Surrogate-model predictions

We ran estimated HSE06 hybrid DFT on interstitial F next to interstitial vanadium (V, which isn't a vacancy) in monoclinic HfO2 (P21/c) (remark: shallow levels aren't counted) and found that its (−1/−2) CTL below the CBM is 0.6 eV.